ML-r²SCAN+rVV10 gives amorphous germanium-antimony-selenium (17 at.% Ge, 23 at.% Sb and 60 at.% Se) (remark: a learned potential made the glass) a mean coordination of 3. ML-r2SCAN predicts that Y2AgAu3 (P4mm, #99) has a Poisson's ratio ν of 0.34. ML-r2SCAN gives Be7CdNi10O2 (Pc) a DOS(E_F) of 0.35 per eV per atom. ML-r²SCAN shifted to the HSE06 gap with spin–orbit coupling predicts that CaN2I2 (P31m, #157) has an optical anisotropy Δn (589 nm) of 0.07. ML-r2SCAN predicts that ZnSiAsP (I2_12_12_1, #24) has a hydrostatic d coefficient magnitude of 0.0 pC/N. ML-r²SCAN with HSE06 band edges gives a V(O) center in calcium pyroborate (P-1, #2) (remark: further charges may be stable) an E_c − ε(0/-) of 0.8 eV. ML-r²SCAN+rVV10 predicts that TlEu2At5 (P2_1/c, #14) has a splitting between the top valence band and the next same-spin band of 0.00 eV. ML-r2SCAN gives AuTi2Ir2In3 (Amm2, #38) an interband ε_2 averaged over 800–2500 nm of 44. ML-r2SCAN predicts that LaZrIr (Imma, #74) has a figure of merit ρ_0λ of 15 ×10⁻¹⁶ Ω m². ML-r²SCAN+rVV10 shifted to the HSE06 gap predicts that KNaLiBr3 (P2_1/m, #11) has an optical anisotropy Δn (589 nm) of 0.008. ML-r2SCAN predicts that La6In2TiO (Fm-3m) has a volume-normalized absorption cross section of a small nanosphere in water (700–1350 nm) of 4.8 μm²/μm³. ML-r2SCAN predicts that Zr2CoAlBi2 (I-42d, #122) has an electron mass parallel to the c-axis of 1.3 mₑ. ML-r²SCAN+U+rVV10 shifted to the HSE06 gap gives Cs8Ce3ThTi4Se6I18 (P1, #1) a long-wavelength refractive-index anisotropy of 0.06. ML-r2SCAN gives Ba3Pd12Bi (P4/mmm, #123) an imaginary part of the interband dielectric function at 3 eV of 12. ML-r2SCAN predicts that NaTa3O8 (Ibam, #72) has an E-modulus of 217 GPa. ML-r²SCAN+rVV10 with HSE06 band edges predicts that a cubic Ca3SnO(110)/cubic TiNiSn(100) heterostructure has a conduction-band offset (Ca3SnO minus TiNiSn) of 0.5 eV.